Estimates for ideal, clean interfaces

ZrSiO$_4$(100) [I4$_1$/amd]/PbS(110) [Fm$\bar{3}$m] by ML-r²SCAN+rVV10 => work of separation 0.9 J m-2
Zr(0001) bonded to W$_2$B(101) by ML-r²SCAN+rVV10 (remark: this method has passed no lab check, and failed one on pairs that react) => work of separation 5.2 J m-2
FeRh(111) [Pm$\bar{3}$m]/Li$_2$CeP$_2$(0001) [P$\bar{3}$m1] by ML-r²SCAN+rVV10 (remark: this method failed a lab check: work of separation) => work of separation 2.3 J m-2
Re(0001) bonded to SrMoO$_4$(112) by ML-r²SCAN+rVV10 (remark: this method failed a lab check: a work of adhesion's change between two substrates) => work of separation 0.8 J m-2
RuO$_2$(101) [P4$_2$/mnm]/Li$_3$Sb(111) [Fm$\bar{3}$m] by ML-r²SCAN+rVV10 (remark: this method failed a lab check: work of separation) => work of separation 1.7 J m-2
TaAs$_2$(20$\bar{1}$) [C2/m]/CdGeAs$_2$(110) [I$\bar{4}$2d] by ML-r²SCAN+rVV10 (remark: this method failed a lab check: work of separation) => work of separation 1.3 J m-2
Fe$_4$N(100) [Pm$\bar{3}$m]/SrMoO$_4$(001) [I4$_1$/a] by ML-r²SCAN+rVV10 (remark: this method failed a lab check: work of separation) => work of separation 1.5 J m-2
YSi$_2$(001) [I4$_1$/amd]/Cs$_2$S(001) [Pnma] by ML-r²SCAN+rVV10 (remark: this method failed a lab check: work of separation) => work of separation 0.5 J m-2
RbHoS$_2$(0001) [R$\bar{3}$m]/LaSeF(0001) [P6$_3$/mmc] by ML-r²SCAN+rVV10 => work of separation 1 J m-2
NiSi$_2$(110) [Fm$\bar{3}$m]/InGaSb$_2$(001) [P$\bar{4}$m2] [zincblende (100)] by ML-r²SCAN+rVV10 (remark: this method failed a lab check: work of separation) => work of separation 0.8 J m-2
YPt$_3$(100) [Pm$\bar{3}$m]/GeTe(110) [Fm$\bar{3}$m] by ML-r²SCAN+rVV10 (remark: this method failed a lab check: work of separation) => work of separation 2.6 J m-2
Pt$_3$Si(11$\bar{1}$) [C2/m]/PbO(100) [Pbcm] by ML-r²SCAN+rVV10 (remark: this method failed a lab check: work of separation) => work of separation 0.9 J m-2